ML estimates for known or invented materials.

PdCu deposited on cadmium sulfide (0001)
functional: ML-r2SCAN with HSE06 band edges
remark: this method failed a lab check
n-type Schottky barrier: 0.40 eV